Surrogate-model predictions

## monoclinic Cu$_6$Sn$_5$(001) on top of tetragonal Mn$_3$Ga(001)
ML-estimated r2SCAN+rVV10 results
W$_{sep}$: 2.69 J m-2

## face-centered cubic Pd(110) on top of tetragonal Ga$_2$Te$_5$(121)
ML-estimated r2SCAN+rVV10 results
remark: this method failed a lab check: work of separation
W$_{sep}$: 2.7 J m-2

## B2 TmTl(110) on top of rhombohedral perovskite LaCuO$_3$(11$\bar{2}$0)
ML-estimated r2SCAN+rVV10 results
W$_{sep}$: 4.44 J m-2

## trigonal Ni$_2$In$_3$(01$\bar{1}$1) on top of cubic HoTe(100)
ML-estimated r2SCAN+rVV10 results
W$_{sep}$: 1.29 J m-2

## NiAs-type RhTe(10$\bar{1}$0) on top of tetragonal Bi$_2$O$_2$Te(101)
ML-estimated r2SCAN+rVV10 results
remark: this method failed a lab check: work of separation
W$_{sep}$: 0.34 J m-2

## Pm-3m NbIr3(110) on Cmcm AgCuS(010)
ML-estimated r2SCAN+rVV10 results
remark: this method failed a lab check: work of separation
W$_{sep}$: 3.18 J m-2

## NaCl-type TbAs(100) on top of orthorhombic Sr$_2$Sn(001)
ML-estimated r2SCAN+rVV10 results
remark: this method failed a lab check: work of separation
W$_{sep}$: 0.91 J m-2

## P-4m2 InGaSb2(001) [zincblende (100)] on F-43m TmNiSb(100)
ML-estimated r2SCAN+rVV10 results
W$_{sep}$: 1.81 J m-2

## cubic NdSe(100) on top of CrB-type TaB(001)
ML-estimated r2SCAN+rVV10 results
W$_{sep}$: 2.43 J m-2

## hexagonal Cr$_2$AlC(0001) on top of cubic Ca$_3$BiN(100)
ML-estimated r2SCAN+rVV10 results
remark: this method failed a lab check: work of separation
W$_{sep}$: 1.89 J m-2

## trigonal Co$_2$AlSi$_2$(01$\bar{1}$1) on top of triclinic Nb$_2$Se$_9$(001)
ML-estimated r2SCAN+rVV10 results
remark: this method failed a lab check: work of separation
W$_{sep}$: 1.21 J m-2

## cubic HoTl(110) on top of cubic LuRh$_2$(111)
ML-estimated r2SCAN+rVV10 results
W$_{sep}$: 3.36 J m-2